# Values estimated by a neural network for known or invented materials

Calculations on vacancy-mediated Mg self-diffusion in MgCr2Se4 (C2/m, no. 12) (ion charge: 1, path: the easiest) with ML-HSE06 on a learned potential's paths yield an E_m of 0.97 eV.